Estimates from a network trained on simulations for materials that may not exist (not first-principles results)

compound, functional, remark, mean bond length [angstrom]
amorphous As50Bi18Te32, ML-r²SCAN+rVV10, a learned potential made the glass, 2.68